The numbers that follow are not calculations or measurements: all are machine-learned estimates of what the specified method would give. Some random noise has been added.

The predicted binding energy Eb for neutral pair from neutral constituents (energy cost of separating the pair) for Br on Ge's site next to Pd on Ge's site in zinc-blende SiGe (F-43m, an ordered alloy), using ML-HSE06, is 1.8 eV.
Result for the dopant-decorated vacancy BiV in germanium (Ge) with Zn at an interstitial site attached, ML-HSE06 level, capture energy (drop in energy on adding one neutral interstitial to the neutral cluster): 3.81 eV.
We consider Sc on Ge's site next to interstitial N in zinc-blende SiGe (F-43m, an ordered alloy), for which the ML-HSE06 binding energy (positive if they attract) (between neutral defects) is about 2.7 eV.
According to ML-HSE06, the binding energy of the complex (neutral defects, energy released on pairing) for the Br_Si–Y_Si center in zinc-blende Si0.5Ge0.5 (atomically ordered alloy) equals 1.8 eV.
The E_b for neutral defects (energy cost of separating the pair) that ML-HSE06 assigns to a Li interstitial adjacent to Be at a substitutional site (Li_i–Be_Ge) in α-Ge is about 1.72 eV.
With the ML-HSE06 functional, the binding energy Eb (positive if bound) for neutral defects for the gold-platinum pair (Au_i–Pt_i) in zinc-blende SiGe (atomically ordered alloy) works out to 1.3 eV.
Note on a monovacancy with four N substituted in its first shell in diamond cubic Si (Fd-3m) with Zr at an interstitial site attached: interstitial trapping energy (energy before capture minus energy after, neutral charge states throughout) with ML-HSE06 is 1.44 eV.
The trap binding energy (last interstitial only, all species neutral, positive if trapped) for the Ni_i defect trapped by a complex of one vacancy and four Al on adjoining lattice sites in Ge (germanium), according to ML-HSE06, is 1.8 eV.
